Surrogate-model predictions

hexagonal PdTe(10-10) deposited on cubic Ca3SnO(110) / ML-predicted r2SCAN+rVV10 (remark: this method failed a lab check: work of separation) / work of separation 1.33 J/m²
P6222 NbSi2(10-10) on P42/mnm ZnF2(110) / ML-predicted r2SCAN+rVV10 (remark: this method failed a lab check: work of separation) / work of separation 1.48 J/m²
B3 BeTe(111)B deposited on hexagonal YSF(0001) / ML-predicted r2SCAN+rVV10 / work of separation 0.95 J/m²
monoclinic Bi2O3(10-1) deposited on cubic Rb3AuO(110) / ML-predicted r2SCAN+rVV10 / work of separation 0.81 J/m²
CsCl-type VTc(110) deposited on rhombohedral CuInO2(11-20) / ML-predicted r2SCAN+rVV10 (remark: this method failed a lab check: work of separation) / work of separation 2.41 J/m²
BaWO4(101) (scheelite type)/Ba(110) interface / ML-predicted r2SCAN+rVV10 (remark: this method failed a lab check: a work of adhesion's change between two substrates) / work of separation 0.67 J/m²
Pnma Ni2Si(101) on Pm-3m YbPd(110) / ML-predicted r2SCAN+rVV10 / work of separation 2.84 J/m²
orthorhombic Sr2Ge(001) deposited on trigonal Pr2O2S(01-11) / ML-predicted r2SCAN+rVV10 / work of separation 0.67 J/m²